The following values are all machine-learning estimates of the named functional's results, rather than calculations or measurements. Some random noise has been added.

Modelling the interface between Cu(001) and N-ended tungsten carbide-structured TaN(10-12) containing 8.0 atoms of O per square nanometre (remark: not checked against measurements) with estimated r²SCAN, one finds that the film-substrate work of separation (including relaxation, with the impurity remaining on the surface where it is more stable) is 1.1 J/m2.
Question: For an overlayer of Ni(001) on baddeleyite-structured ZrO2(-111) with an amount of Cr equivalent to 1/2 ML at the buried interface (remark: not checked against measurements), what is the interfacial work of separation in estimated r²SCAN? Answer: 1.8 J/m2.
The short answer is that the estimated r²SCAN relaxed work of separation for the Ba(110)/VC(110) boundary decorated with 3.7 atoms/nm² of H (remark: not checked against measurements) is 2.14 J/m2.
Estimated r2SCAN+rVV10 | W(110) on β-gallia-structured Ga2O3(100) with a sheet density of 8.5e14 Zr atoms per cm² trapped beneath the film (remark: this method failed a lab check: a work of adhesion's change between two substrates) | relaxed separation work (lower of the values for leaving the impurity on the film or on the substrate) | 3.0 J/m2
Within the estimated r²SCAN approximation, the interfacial work of separation for an interface holding 3/4 ML of F between Ru(0001) and Al2SiO5(001) (remark: not checked against measurements) takes the value 0.5 J/m2.
The work of separation after relaxation for the CoAl(110)/MoB2(01-12) interface after the addition of 6.2 atoms/nm² of P (remark: not checked against measurements), according to estimated r²SCAN, is 2.3 J/m2.
The estimated r²SCAN relaxed interfacial work of separation for a film of Ru(0001) on MgO(001) with H at 13.6 atoms per nm² at the interface (remark: not checked against measurements) is 0.2 J/m2.
The estimated r2SCAN+rVV10 data give the work of adhesion (energy per area to part the interface into relaxed surfaces, leaving the impurity where the energy is lower) for Au(111)/LiTaO3(10-10) with Cl impurities at 9.9e14 cm⁻² between film and substrate (remark: this method failed a lab check: a work of adhesion's change between two substrates) as about 0.71 J/m2.
Using estimated r2SCAN+rVV10, we find that the work of separation (relaxed separated slabs minus the joined interface, per unit area, with the impurity on its preferred side) for Ag(111) deposited over a sheet density of 5.1e14 N atoms per cm² on OsO2(101) (remark: this method has passed no lab check, and failed one on pairs that react) is 0.93 J/m2.
The relaxed separation energy per unit area for the Ni(001)/O-ended PtCoO2(0001) interface with Cl at a dose of 6.3e14 cm^-2 (remark: not checked against measurements), according to estimated r²SCAN, is 0.18 J/m2.
The estimated r2SCAN+rVV10 result for the relaxed work of separation (cost per unit area of detaching the film, with the impurity on the more favourable face) of the K(110)/LaB6(111) interface after the addition of F at an areal density of 2.7 nm^-2 (remark: this method has passed no lab check, and failed one on pairs that react) is about 0.6 J/m2.
The table lists the estimated r²SCAN relaxed adhesion energy (work per area to split the interface, minimized over which surface keeps the impurity) for the Cr(110)-on-YOF(0001) interface carrying 1/3 ML of S (remark: not checked against measurements) as 0.0 J/m2.
For reference, the estimated r2SCAN+rVV10 interfacial work of separation (both surfaces relaxed, impurity retained by the one that binds it more strongly) for an interface holding a sheet density of 1.1e15 C atoms per cm² between Rh(111) and IrO2(101) (remark: this method has passed no lab check, and failed one on pairs that react) is 3.1 J/m2.
Evaluating the work of separation (relaxed, with the impurity staying on whichever surface gives the lower energy) for TiN(001) bonded to CoSi(001) with 13.1 P atoms per square nanometre in between (remark: not checked against measurements) with estimated r²SCAN gives about 0.8 J/m2.
Using estimated r2SCAN+rVV10, we find that the work of separation for the RuAl(110)/baddeleyite-structured ZrO2(111) interface after the addition of 4.0 P atoms per square nanometre (remark: this method failed a lab check: a work of adhesion's change between two substrates) is 0.5 J/m2.
Estimated r2SCAN+rVV10 relaxed adhesion energy (work per area to split the interface, minimized over which surface keeps the impurity) for the interface between Pt(001) and Sr-ended SrHfO3(101) containing a sheet density of 3.0e14 Cl atoms per cm² (remark: this method failed a lab check: a work of adhesion's change between two substrates): about 0.9 J/m2.
Property: relaxed adhesion energy (work per area to split the interface, minimized over which surface keeps the impurity); system: W(110)/Sc2O3(110) with 2/3 ML of N between film and substrate (remark: not checked against measurements); estimated r²SCAN value: about 1.14 J/m2.
System: Ba(110)/MoC(10-10) with N at a coverage of 1.33 ML between film and substrate (remark: not checked against measurements); functional: estimated r²SCAN; interfacial work of separation (both surfaces relaxed, impurity retained by the one that binds it more strongly): 1.7 J/m2.
